Estimated by a model fitted to DFT

Task: estimate the surrogate r2SCAN+rVV10 result for Pd(100) with a LaMg(100) overlayer.
Answer: work of separation 4.2 J/m²

Q: What does surrogate r2SCAN+rVV10 give for As(0001) with a WN(0001) overlayer?
A: The work of separation is 2.15 J/m².

Q: What does surrogate r2SCAN+rVV10 give for Ni3Sn4(20-1) with a TmMg(100) overlayer?
A: The work of separation is 3.1 J/m².

Task: estimate the surrogate r2SCAN+rVV10 result for HfSi(210) with a ZrC(100) overlayer.
Answer: work of separation 2.12 J/m²